Mn-Pt compound MnPt₅ (space group Pm3̄n)
functional: ML-r²SCAN
rms Fermi velocity: 4.49 ×10⁵ m/s